Estimated by a model fitted to DFT

{"formula": "monoclinic HfO2", "case": "nearest-neighbor pair of interstitial Ni and La on the Hf site", "xc": "ML-HSE06", "remark": "shallow levels aren't counted", "CBM-referenced depth of ε(+2/+1) [eV]": 4.39}